GaO6TaTi (Cc, monoclinic); ML-r2SCAN; compression modulus 201 GPa
O6PdSrW (P312, trigonal); ML-r2SCAN; compression modulus 103 GPa
HfPdZr3 (I4mm, tetragonal); ML-r2SCAN; compression modulus 111 GPa
Mg3Ga4Co3Sn8 (Imm2); ML-r2SCAN; compression modulus 71 GPa
AgCu4Pd3Sn4 (I4mm, tetragonal); ML-r2SCAN; compression modulus 115 GPa
B8Cu9In10Pd9 (C222_1, orthorhombic); ML-r2SCAN; compression modulus 138 GPa
AlIn5WN8 (Pnma); ML-r2SCAN; compression modulus 153 GPa
CrMoO6 (P2_1/c, monoclinic); ML-r2SCAN+rVV10; compression modulus 26.7 GPa
YNiSn5Sb3 (P-1); ML-r2SCAN; compression modulus 55 GPa
NbNi2Zn (P4/mmm); ML-r2SCAN; compression modulus 188 GPa
DySbSc (P4/nmm, tetragonal); ML-r2SCAN+rVV10; compression modulus 77 GPa
La2N3O6YZr3 (P2_1, monoclinic); ML-r2SCAN; compression modulus 164 GPa
K2S3Sn2 (C2/c, monoclinic); ML-r2SCAN+rVV10; compression modulus 19.3 GPa
B2Cu5O10Zr (Pmc2_1, orthorhombic); ML-r2SCAN+U; compression modulus 123 GPa
CdS2Zn (Pna2_1, orthorhombic); ML-r2SCAN; compression modulus 69 GPa
N6OTi3Y5 (Cmc2_1, orthorhombic); ML-r2SCAN; compression modulus 172 GPa
B2MnSc2 (P4/mbm, tetragonal); ML-r2SCAN; compression modulus 123 GPa
CoPSn2 (Cmcm, orthorhombic); ML-r2SCAN; compression modulus 84 GPa
GeRh5Sc2 (Pbam, orthorhombic); ML-r2SCAN; compression modulus 197 GPa
BiGa7Nb8O32 (Cm, monoclinic); ML-r2SCAN; compression modulus 156 GPa
Ag4SbSn3Sr2 (P-4m2, tetragonal); ML-r2SCAN; compression modulus 57 GPa
Ga2OsSiSn (C2/m, monoclinic); ML-r2SCAN; compression modulus 110 GPa
Ba(OH)F·4H2O (P-1, triclinic); ML-r2SCAN+rVV10; compression modulus 34.3 GPa
C4H8AsOPS2 (P-1); ML-r2SCAN+rVV10; compression modulus 12.3 GPa
S4Ti3 (I4/mcm, tetragonal); ML-r2SCAN+rVV10; compression modulus 99 GPa
KNaNb2O6 (Amm2, orthorhombic); ML-r2SCAN; compression modulus 128 GPa
AuGaTi (R3m, rhombohedral); ML-r2SCAN; compression modulus 131 GPa
HgS3Sb2ScSe (Cc, monoclinic); ML-r2SCAN+D4; compression modulus 30.7 GPa
Li3N4O12SrY12 (Pmma, orthorhombic); ML-r2SCAN; compression modulus 145 GPa
K2O3Sn (C2/m, monoclinic); ML-r2SCAN+rVV10; compression modulus 87 GPa
LaSiTe2Y2 (C2/c, monoclinic); ML-r2SCAN+rVV10; compression modulus 64 GPa
O40Pu8SeTe7 (Pbcm, orthorhombic); ML-r2SCAN+D4; compression modulus 93 GPa